| Compound | Space group | Functional | Debye temperature [K] |
|---|---|---|---|
| Mg8Cd3Fe6Ag3 | P-6 | ML-r²SCAN | 308 |
| HfTiO | C2/m | ML-r²SCAN | 462 |
| Ra5Nb2O9(O2) | C2/c | ML-r²SCAN | 280 |
| Hf4H14MnN8O6 | P-1 | ML-r2SCAN+rVV10 | 353 |
| Ra4SbSe3 | Cmmm | ML-r2SCAN+rVV10 | 160 |
| Ge4Ru3Zn | P4/mmm | ML-r²SCAN | 387 |
| Mo3(PO4)2 | P21/c | ML-r²SCAN | 431 |
| PtIr | P2_1/m | ML-r²SCAN | 317 |
| Ni9Rh2Cu | P4/mmm | ML-r²SCAN | 469 |
| LaAgSn | P6_3mc | ML-r²SCAN | 248 |
| ScRh3Mo4 | P4/mmm | ML-r²SCAN | 428 |
| Be4AlCr3Mo2 | R3m | ML-r²SCAN | 657 |
| Ga2S2Se | Cc | ML-r2SCAN+rVV10 | 288 |
| CaTm4MgTa6C12 | C2/m | ML-r²SCAN | 498 |
| Y3Hf3BaTe2 | P-62m | ML-r²SCAN | 234 |
| Tm2Cu2Ga | P4/mbm | ML-r²SCAN | 237 |
| LuMn6Al6 | P6/mmm | ML-r²SCAN | 518 |
| BaSiSe3 | C2/c | ML-r²SCAN | 178 |
| YMg4ScCr6Se16 | P2_1 | ML-r2SCAN+rVV10 | 288 |
| Ni8Ag4Ir7O | Cmmm | ML-r²SCAN | 339 |
| LiLa9Y6PdAu9 | Pmm2 | ML-r²SCAN | 158 |
| MoSi5 | P321 | ML-r²SCAN | 703 |
| Cs3As5O9 | P31m | ML-r²SCAN | 184 |
| La4Mg3Al12Cu4 | R-3 | ML-r²SCAN | 397 |
| NaBr·2H2O | P2_1/c | ML-r2SCAN+rVV10 | 251 |
| Ni4SiTe2 | R-3m | ML-r²SCAN | 250 |
| Al7Ga2Ru14W | P-3m1 | ML-r²SCAN | 496 |
| Sc4IrFe3 | R-3m | ML-r²SCAN | 324 |
| ZrAlCd2Au4 | R-3m | ML-r²SCAN | 178 |
| AlCoRh2 | P4/mmm | ML-r²SCAN | 459 |
| NiMoO4 | P-4m2 | ML-r2SCAN+U | 435 |
| Sc9AlV6 | I4/mmm | ML-r²SCAN | 367 |